ML-r2SCAN+rVV10 predicts that glassy Hf0.55Al0.26La0.19OxNy (N/(N+O) = 0.29) (remark: a learned potential made the glass) has a mass per unit volume of 7.62 g/cc.

ML-r2SCAN+rVV10 gives amorphous Si72Sr28 oxynitride with 31% N (remark: a learned potential made the glass) a mass per unit volume of 3.24 g/cc.